Task: estimate the ML-r2SCAN+U result for SrTiFeWO6 [P21/m].
Answer: ferromagnetic stabilization energy relative to the lowest competing magnetic order -41 meV per magnetic atom

Q: What does ML-DFT (r2SCAN) give for monoclinic intermetallic LiFe2Pd3 [P2/m]?
A: The ferromagnetic stabilization energy relative to the lowest competing magnetic order is 11 meV per magnetic atom.

Q: What does ML-r2SCAN+U+rVV10 give for Ba6Fe4Ga2Si3O21 [P2]?
A: The ferromagnetic stabilization energy relative to the lowest competing magnetic order is -109 meV per magnetic atom.

Task: estimate the ML-DFT (r2SCAN) result for NiRu5 [Pmmn].
Answer: ferromagnetic stabilization energy relative to the lowest competing magnetic order 2 meV per magnetic atom